Ru3MoTe8 in P-3m1 was studied in ML-r2SCAN+D4, where its predicted band gap equals 0.00 eV. the AlAs$_{0.5}$Sb$_{0.5}$/Al$_{0.6875}$Ga$_{0.3125}$As interface, pseudomorphic on GaAs(001) was studied in ML-HSE06 with spin–orbit coupling (remark: this method failed a lab check), where its electron barrier from the first layer into the second equals 0.23 eV.